Machine-learning estimates, not calculations

- hexagonal La2O3 (P-3m1), Mn_La-H_i complex: ML-estimated HSE06 (remark: shallow levels aren't counted) -2/-3 thermodynamic level (from VBM) 4.14 eV
- WSe2 (P63/mmc), As_i^0, bulk 2H: ML-predicted r2SCAN migration enthalpy 0.94 eV
- θ-Al2O3 (C2/m), one S atom in place of a host O atom in the first coordination shell of a single S atom replacing O: ML-predicted HSE06 energy lowering upon pairing, S_O(0) + S_O(0) → S_O–S_O(0) 0.12 eV
- monoclinic ZrO2, Ca on Zr's site next to Zn on Zr's site: ML-HSE06 binding energy (positive if they attract) (Ca_Zr(0) + Zn_Zr(-1) → Ca_Zr–Zn_Zr(-1)) 1.2 eV